Estimated by a model fitted to DFT

Sc₃InN(110)/Mo(110) interface | ML-estimated r2SCAN+rVV10 | interface separation energy: 2.7 J m-2
K(110) deposited on LaScO₃(001) | ML-estimated r2SCAN+rVV10 (remark: this method failed a lab check: a work of adhesion's change between two substrates) | work of interfacial separation per unit area: 0.46 J m-2
Pm-3m CsPbBr3(100) on P42/ncm AuBr(001) | ML-estimated r2SCAN+rVV10 | interface separation energy: 0.27 J m-2
R-3c InF3(10-14) on P21/c TaON(100) | ML-estimated r2SCAN+rVV10 | interface separation energy: 2.13 J m-2